Surrogate-model predictions

compound	space group	system	method	result
C	Fd-3m	Co_i defect with substitutional Be on the C site as its nearest neighbour	estimated HSE06	binding energy (positive if they attract) (Fermi level at mid-gap) 3.57 eV
Hf0.5Zr0.5O2 in hafnia's polar orthorhombic form, with Hf and Zr in alternate (001) planes	-	S-on-O substitution with a single F atom replacing O as its nearest neighbour	ML-predicted HSE06	defect-pair binding energy for F_O(-1) + S_O(-2) → F_O–S_O(-3) 0.57 eV